Yes — the room-temperature ML-estimated melting temperature of Ga2Cd is 461 K.
Similarly, the ML-estimated fusion temperature of Mg3P2Pd6 is 1300 K.
ZrI4 has an ML-estimated melting point T_m of 733 K at room temperature.
The ML-estimated point of fusion of Sc2Ag takes the value 1776 kelvins.
Sc3SrSiN4 is described by an ML-estimated fusion temperature of 2183 kelvin.